Machine-learning estimates, not calculations

| Formula | System | Method | Result |
|---|---|---|---|
| θ-Al2O3 | Zn_Al-Cl_i complex | ML-HSE06 | binding energy when E_F lies at mid-gap 0.43 eV |
| polar orthorhombic HfO2 | complex of an I_O substitution and a Nb atom occupying a Hf site | surrogate HSE06 | binding energy (Fermi level at the host's own trapped hole's level) -0.32 eV |